Please note that all values here are machine-learned estimates of the indicated method's results, not actual calculations or measurements. Some random noise has been added.

We report the ML-predicted r2SCAN dopant segregation energy for one Na atom in an interstitial position at the interface of Si(111) with an overlayer of Lu (hcp) (remark: an idealized interface) as -0.6 eV.
The entry for the N interstitial at the plane of contact between Nb3Ge and Si(001) (remark: an idealized interface) records the ML-predicted r2SCAN interface segregation energy (referenced to the dopant inside the semiconductor, negative if the best interface site attracts it) as -2.3 eV.
For a system consisting of substitutional Mg at the boundary between Ge(110) and a film of LaSi (FeB type) (remark: an idealized interface), the ML-predicted r2SCAN segregation energy (minimum dopant energy over interface sites minus its energy within the semiconductor) is -1.1 eV.
The ML-predicted r2SCAN prediction for the best-site segregation energy (interface minus semiconductor interior) of the amorphous SrO/SiGe(001) heterointerface hosting the In_Si substitutional defect (remark: an idealized interface; a learned potential made the glass) is -0.4 eV.
ML-predicted r2SCAN bulk-to-interface transfer energy (dopant energy at the best interface site minus that in the semiconductor) for the Mn_i defect at an interface site in the Au (fcc)/Si(111) stack (remark: an idealized interface): about -1.23 eV.
With ML-predicted r2SCAN, the segregation energy per dopant atom for a single Al interstitial at the plane of contact between Rh2Sn and Ge(001) (remark: an idealized interface) is -2.89 eV.
Checked the ML-predicted r2SCAN dopant segregation energy (best interface site relative to the semiconductor interior, negative if the interface is preferred) for Se on a host lattice site where Cr3Si meets Si(001) (remark: an idealized interface) and got -2.21 eV.
ML-predicted r2SCAN puts the interfacial segregation energy (energy at the preferred interface site, taking the semiconductor interior as zero) for interstitial Pt at the buried interface of Re2P-covered Si(001) (remark: an idealized interface) at -2.2 eV.
The ML-predicted r2SCAN number for the segregation energy (negative when the best interface site is more stable than a site inside the semiconductor) of Fe at an interstitial site at the interface that Ge(111) forms with Pd2Si (remark: an idealized interface) is -2.3 eV.
This section concerns an extra Al atom between lattice sites at the plane of contact between Gd3Si5 and Si(110) (remark: an idealized interface), whose dopant segregation energy in ML-predicted r2SCAN is -3.19 eV.
When the Hf interstitial at the plane of contact between RhGe (MnP type) and SiGe(110) (remark: an idealized interface) is treated with ML-predicted r2SCAN, the dopant segregation energy (positive if the dopant prefers the semiconductor interior to every interface site) is -3.2 eV.
The short answer is that the ML-predicted r2SCAN minimum segregation energy (interface minus semiconductor interior, at the most favourable site) for the Nb_i defect sitting between the Yb (fcc) film and the SiGe(001) surface (remark: an idealized interface) is -3.67 eV.
We consider one Cr atom in an interstitial position at the interface of SiGe(001) with an overlayer of Pb (remark: an idealized interface), for which the ML-predicted r2SCAN solute segregation energy (energy with the dopant at its preferred interface site less that with it in the semiconductor) is -0.8 eV.
[ML-predicted r2SCAN] The minimum segregation energy (interface minus semiconductor interior, at the most favourable site) for a substitutional Al atom at the plane of contact between Sc (hcp) and Ge(001) (remark: an idealized interface) is -0.7 eV.
Based on ML-predicted r2SCAN, the segregation energy for a single In atom replacing Si sitting between the ErSb film and the SiGe(110) surface (remark: an idealized interface) is estimated at about -1.3 eV.
The short answer is that the ML-predicted r2SCAN segregation energy (dopant energy at the best interface site minus that inside the semiconductor) for an extra Mn atom between lattice sites sitting between the VGe2 film and the Si(111) surface (remark: an idealized interface) is -2.3 eV.
